Formula	Space group	Functional	Estimated band gap [eV]
Mn2TcO6	No. 162	ML-r²SCAN	0.15
V4SnZrN2	No. 187	ML-r²SCAN	0.00
C14H11Al3Y2	No. 2	ML-r²SCAN+rVV10	1.71
CuAu2TiSe4	No. 2	ML-r²SCAN+rVV10	0.00